Crystal	Symmetry	Theory	Estimated band gap [eV]
CsMoO3(BrO3)	Pccn	ML-HSE06	4.06
Cr2Se2IH	Pm, no. 6	ML-HSE06	1.33